A fitted model's guesses for known or invented materials (not simulated directly):

* monoclinic As1 Rh2 Sc6 [#12]: ML-r²SCAN+rVV10 predicted band gap 0.00 eV